ML-r2SCAN gives Hf6Sc13Al3Ru14Pt8 [I4mm] an imaginary part of the interband dielectric function at 2 eV of 19.2. ML-r2SCAN predicts that V2Pd5Ge [Pbam] has an imaginary part of the interband dielectric function at 2 eV of 26.4. ML-r2SCAN predicts that Ca4Al6CuAg2Au7 [R3m] has an imaginary part of the interband dielectric function at 2 eV of 10.3. ML-r2SCAN predicts that YRuIn11 [C2/m] has an imaginary part of the interband dielectric function at 2 eV of 30.3. ML-r2SCAN gives Hf2SiB [P63/mmc] an imaginary part of the interband dielectric function at 2 eV of 18.1. ML-r2SCAN gives Sc2MgInFe [P4/mmm] an imaginary part of the interband dielectric function at 2 eV of 16.6. ML-r2SCAN predicts that Y7Mg6Sc2In5Au6 [C2] has an imaginary part of the interband dielectric function at 2 eV of 19.8. ML-r2SCAN predicts that MnCo2N2 [P42/m] has an imaginary part of the interband dielectric function at 2 eV of 20.0. ML-r2SCAN gives Y3Pd2Hf3 [P-62m] an imaginary part of the interband dielectric function at 2 eV of 19.5. ML-r2SCAN gives Hf2Au2In [I4/mmm] an imaginary part of the interband dielectric function at 2 eV of 20.8. ML-r2SCAN gives Sc4Sb3As [Cmmm] an imaginary part of the interband dielectric function at 2 eV of 13.8. ML-r2SCAN predicts that Y3Ir7Ga2 [R-3m] has an imaginary part of the interband dielectric function at 2 eV of 28.6. ML-r2SCAN gives NiPdSi2 [P21/m] an imaginary part of the interband dielectric function at 2 eV of 17.1. ML-r2SCAN predicts that NbB4Sb14C2 [P4/mbm] has an imaginary part of the interband dielectric function at 2 eV of 27.9. ML-r2SCAN predicts that W2RhIr2Ga5 [Imm2] has an imaginary part of the interband dielectric function at 2 eV of 19.2. ML-r2SCAN gives Mn2CoSnN [P4/mmm] an imaginary part of the interband dielectric function at 2 eV of 18.6. ML-r2SCAN gives Nb2CuZn [I4/mmm] an imaginary part of the interband dielectric function at 2 eV of 17.7. ML-r2SCAN predicts that Y4Ga3FeSn9 [Pmma] has an imaginary part of the interband dielectric function at 2 eV of 25.7. ML-r2SCAN gives La4Sc8Ni9Rh3 [Pmm2] an imaginary part of the interband dielectric function at 2 eV of 19.5. ML-r2SCAN gives Zr7ScN8 [Fm-3m] an imaginary part of the interband dielectric function at 2 eV of 0.71. ML-r2SCAN predicts that Mg6Ga5Ge [Cmmm] has an imaginary part of the interband dielectric function at 2 eV of 13.7. ML-r2SCAN gives Zr4MnSn9Se20 [C2/m] an imaginary part of the interband dielectric function at 2 eV of 11.5. ML-r2SCAN predicts that La4Ge3Sb [Cmmm] has an imaginary part of the interband dielectric function at 2 eV of 12.9. ML-r2SCAN gives Ti2Ga9Ag [P4/mmm] an imaginary part of the interband dielectric function at 2 eV of 33.9.